Machine-learning estimates, not calculations

## ScGe2(010) [Cmcm]/Hf2Si(211) [I4/mcm] stack
ML-r2SCAN+rVV10 results
W_sep: 3.4 J/m2

## In(110) [I4/mmm]/TmMg(100) [Pm-3m] stack
ML-r2SCAN+rVV10 results
W_sep: 2.4 J/m2

## ScAlN2(010) [Pmc21] [wurtzite (10-10)]/TiS3(001) [P21/m] stack
ML-r2SCAN+rVV10 results
W_sep: 0.9 J/m2

## Cu(111) [Fm-3m]/Mo3Ga(111) [Pm-3n] stack
ML-r2SCAN+rVV10 results
W_sep: 3.5 J/m2

## BaTe3(100) [P-421m]/Si(110) [Fd-3m] stack
ML-r2SCAN+rVV10 results
W_sep: 1.1 J/m2

## P4/mmm FePt(101) on Im-3m Nb(100)
ML-r2SCAN+rVV10 results
W_sep: 4.2 J/m2

## WSi2(101) [I4/mmm]/Cu3VS4(110) [P-43m] stack
ML-r2SCAN+rVV10 results
remark: this method failed a lab check: work of separation
W_sep: 1.3 J/m2

## MoO2(101) [P42/mnm]/TiTc(110) [Pm-3m] stack
ML-r2SCAN+rVV10 results
W_sep: 3.7 J/m2

## Fm-3m Pt(100) on R-3m NaYS2(0001)
ML-r2SCAN+rVV10 results
remark: this method failed a lab check: work of separation
W_sep: 0.6 J/m2

## Fm-3m SrO(100) on Fm-3m MgS(100)
ML-r2SCAN+rVV10 results
W_sep: 1.1 J/m2

## Cr3C2(001) [Pnma]/SiS2(010) [Ibam] stack
ML-r2SCAN+rVV10 results
remark: this method failed a lab check: work of separation
W_sep: 1.7 J/m2

## RuAl(100) [Pm-3m]/LaZn(110) [Pm-3m] stack
ML-r2SCAN+rVV10 results
W_sep: 4.3 J/m2

## ScB2(11-20) [P6/mmm]/Zr2Si(101) [I4/mcm] stack
ML-r2SCAN+rVV10 results
W_sep: 3.2 J/m2

## In(001) [I4/mmm]/CdSe(11-20) [P63mc] stack
ML-r2SCAN+rVV10 results
remark: this method failed a lab check: work of separation
W_sep: 0.5 J/m2

## Nb3Sn(111) [Pm-3n]/HfSe2(0001) [P-3m1] stack
ML-r2SCAN+rVV10 results
remark: this method failed a lab check: work of separation
W_sep: 1.4 J/m2

## Ti6Ge5(010) [Ibam]/YSi2(10-10) [P6/mmm] stack
ML-r2SCAN+rVV10 results
W_sep: 2.5 J/m2